Surrogate-model predictions

ML-estimated r2SCAN+rVV10 run on film of SiSe₂(110) [Ibam] on InP(100) [F4̄3m] finished: work of separation W_sep = 0.35 J m-2